Rough figures, taken from calculations and perturbed at random.

As for a pair made of substitutional As and Cl in an interstitial position in diamond cubic Si, the pairing energy for neutral pair from neutral constituents (positive if bound) with approximate HSE06 comes out at 1.25 eV.
If you need the pairing energy for neutral pair from neutral constituents (positive if bound) for a pair made of H in an interstitial position and N in an interstitial position in 4H-SiC (P63mc) (remark: N_i can rearrange into a lower defect), approximate HSE06 gives 3.9 eV.
Within the approximate HSE06 approximation, the pairing energy for neutral pair from neutral constituents (positive if bound) for a pair made of a F-on-O substitution and a F-on-O substitution in cubic Y2O3 takes the value 0.33 eV.
For a pair made of a N-on-O substitution and Na in an interstitial position in α-quartz SiO2 (P3221), the approximate HSE06 pairing energy for neutral pair from neutral constituents (positive if bound) is 5.32 eV.
The predicted pairing energy for neutral pair from neutral constituents (positive if bound) for Li on Zn's site next to S on O's site in wurtzite ZnO (P63mc) (remark: a level of Li_Zn(0) may be missing; Li_Zn probably holds its hole too weakly here), using approximate HSE06, is 0.87 eV.
Within the approximate HSE06 approximation, the pairing energy for neutral pair from neutral constituents (positive if bound) for a pair made of a Si-on-Hf substitution and the O self-interstitial in monoclinic HfO2 (P21/c) takes the value 0.7 eV.
If approximate HSE06 is used for a pair made of a Na-on-Ca substitution and a F monovacancy in cubic CaF2, the resulting pairing energy for neutral pair from neutral constituents (positive if bound) is 6.9 eV.
The value we adopt for the approximate HSE06 pairing energy for neutral pair from neutral constituents (positive if bound) of a pair made of a F-on-O substitution and a Na-on-Mg substitution in periclase (MgO) is 6.9 eV.
For a system consisting of a pair made of an O monovacancy and H in an interstitial position in anatase TiO2 (remark: the atom fills the vacancy), the approximate HSE06 pairing energy for neutral pair from neutral constituents (positive if bound) is 1.1 eV.
Method: approximate HSE06; property: pairing energy for neutral pair from neutral constituents (positive if bound); structure: a pair made of substitutional Zn and substitutional Zn in diamond cubic Si (Fd-3m); value: 1.7 eV.
The approximate HSE06 pairing energy for neutral pair from neutral constituents (positive if bound) for a pair made of a Hf-on-Al substitution and a Zr-on-Al substitution in corundum (Al2O3) is about 1.70 eV.
For a pair made of a C-on-O substitution and a P-on-Si substitution in α-quartz SiO2 (P3221), the approximate HSE06 pairing energy for neutral pair from neutral constituents (positive if bound) is about 3.3 eV.
For a pair made of a Zn-on-In substitution and an In monovacancy in ZB InP (remark: Zn_In–v_In(0) can rearrange into a lower defect; the host may rearrange around Zn_In–v_In(0); Zn_In–v_In can rearrange into a lower defect; v_In(0) can rearrange into a lower defect; the host may rearrange around v_In(0); v_In can rearrange into a lower defect), we find the approximate HSE06 pairing energy for neutral pair from neutral constituents (positive if bound) to be 1.93 eV.
